A fitted model's guesses for possibly hypothetical materials (not first-principles results)

Formula & Space group & Theory & Hole effective mass [m_e] \\
\hline
KCaICl2 & Cmcm & ML-r2SCAN+rVV10 & 1.91 \\
MgZrSb$_{2}$O$_{8}$ & No. 71 & ML-r2SCAN meta-GGA & 1.84 \\